Surrogate-model predictions

{"compound": "film of tetragonal TaP (103) on tetragonal HfH2 (101)", "method": "estimated r2SCAN+rVV10", "work of separation [J m-2]": 2.51}
{"compound": "film of cubic SrTiO3 (100) on cubic Si (110)", "method": "estimated r2SCAN+rVV10", "work of separation [J m-2]": 1.48}
{"compound": "film of tetragonal Sr3SiO5 (101) on hexagonal CdSe (10-10)", "method": "estimated r2SCAN+rVV10", "work of separation [J m-2]": 0.87}
{"compound": "film of cubic Ca (111) on fcc Pb (111)", "method": "estimated r2SCAN+rVV10", "work of separation [J m-2]": 1.3}
{"compound": "film of hexagonal Zr (0001) on trigonal PtSe2 (0001)", "method": "estimated r2SCAN+rVV10", "work of separation [J m-2]": 2.33}
{"compound": "film of cubic AlP (111)B on wurtz-kesterite Ag2ZnSiS4 (010)", "method": "estimated r2SCAN+rVV10", "work of separation [J m-2]": 0.63}
{"compound": "Ga (010) on a LaGaO3 (100) (orthorhombic perovskite type) substrate", "method": "estimated r2SCAN+rVV10", "remark": "this method failed a lab check: a work of adhesion's change between two substrates", "work of separation [J m-2]": 1.24}
{"compound": "film of cubic SrPd2 (111) on tetragonal AgYTe2 (100)", "method": "estimated r2SCAN+rVV10", "remark": "this method failed a lab check: work of separation", "work of separation [J m-2]": 1.32}